Ni(111) on BeAl2O4(100) (olivine structure) by ML-r2SCAN+rVV10 with HSE06 band edges → n-SBH 5.25 eV
MgGeP₂ (001) [I4̄2d] on BaNiO₃ (101̄0) [P6₃/mmc] by ML-r2SCAN+rVV10 with HSE06 band edges → valence band offset of MgGeP₂ with respect to BaNiO₃ 1.96 eV
Te₅₁Nb₂₆Ag₂₃ glass by ML-r2SCAN meta-GGA (remark: a learned potential made the glass) → ε(0) 24.0
Ga (010)/ZrO2-terminated cubic perovskite-structured BaZrO₃ (001) interface by ML-r2SCAN+rVV10 with HSE06 band edges → n-SBH 1.49 eV
V₁₆Fe₁₂Co₄Si₂₁Ge₇(100) (space group #5) by ML-r2SCAN meta-GGA → work function Φ 4.50 eV
Zr₃₀In₅Bi₁₈O (zirconium indium bismuth oxide) (space group #162) by ML-optB86b-vdW → predicted bandgap energy 0.00 eV
Ba₉Co₆Sn₂Ge₄O₃₀ (space group #1) by ML-r2SCAN meta-GGA → predicted bandgap energy 1.06 eV
glassy Hf₀.₇Co₀.₂B₀.₁ by ML-r2SCAN meta-GGA (remark: a learned potential made the glass) → energy of formation from the elements -0.12 eV/atom
ScVO₄ (100) [I4₁/amd] on Te₂SO₇ (010) [Pmn2₁] by ML-r2SCAN+rVV10 with HSE06 band edges → valence band offset of ScVO₄ with respect to Te₂SO₇ 1.38 eV
VMo4Ru5 (space group P4/mmm) by ML-r2SCAN meta-GGA → predicted bandgap energy 0.00 eV
In0.375Ga0.625As/In0.5625Al0.4375As on InP(001) by ML-HSE06 + SOC (remark: this method failed a lab check) → valence band offset of In₀.₃₇₅Ga₀.₆₂₅As with respect to In₀.₅₆₂₅Al₀.₄₃₇₅As 0.28 eV
CdGaAlS₄ (cadmium gallium aluminum sulfide) (space group #82), (102) slab by ML-r2SCAN meta-GGA → surface energy per unit area 0.60 J/m²